TaFe glass (atomic ratio Ta:Fe = 84:16) | ML-r2SCAN (remark: a learned potential made the glass; the modulus is about 15% above a fully relaxed glass's) | E: 139 GPa
GeIn₄S₇(101) (space group Imm2), from the bulk band edges | ML-r2SCAN | E_vac − E_VBM: 5.91 eV
Ga₂Ge₂S₅ (space group Pna2₁) | ML-r2SCAN | Tr(κL)/3 of the isotopically pure material at 300 K (BTE, r2SCAN functional): 3.5 W/mK
TeO₂ (tellurium(IV) oxide) (space group R-3m), lithium interstitial defect (Liᵢ) | ML-HSE06 (remark: further charges may be stable) | (+/0) level relative to the valence band maximum: 2.65 eV